Properties predicted by machine learning for possibly hypothetical materials:

* sodium copper tantalum oxide Na2CuTaO4 (I4/mmm): ML-r²SCAN bulk modulus K 110 GPa
* Fr3Cs3Rb2H4 (Pmn21): ML-r2SCAN+rVV10 predicted VBM–CBM gap 0.00 eV